Source of all values: a machine-learned model estimating the named method's output, not calculations or measurements. Some random noise has been added.

This section concerns substitutional Be on the Si site with H on the Ge sublattice as its nearest neighbour in SiGe, whose binding energy (cost of moving the two defects far apart, all species neutral) in estimated HSE06 is 0.9 eV.
Using estimated HSE06, we find that the pair binding energy for a pair of adjacent defects in SiGe comprising the Ag_i defect and substitutional W on the Si site (remark: all defects neutral) is 1.3 eV.
Density functional theory with estimated HSE06 puts the neutral binding energy (referenced to the two isolated neutral defects, positive if pairing is favoured) for substitutional B and substitutional Ru on the Si site on neighbouring sites in Si (Fd-3m) at 0.39 eV.
In the case of Br at a site normally held by Ge directly beside Si substituting for Ge in germanium (remark: all defects neutral), the defect-pair binding energy from estimated HSE06 is about 0.4 eV.
Turning to a complex of Li occupying one Ge site and one H atom in place of a host Ge atom at nearest-neighbour separation in SiGe (F-43m), the estimated HSE06 pair binding strength (energy by which the neutral pair lies below its separate neutral constituents) amounts to 1.7 eV.
